Estimated by a model fitted to DFT

tetragonal Sn(100)/hexagonal LaZn5(11-21) junction
functional: ML-r²SCAN+rVV10
work of separation: 1.75 J/m²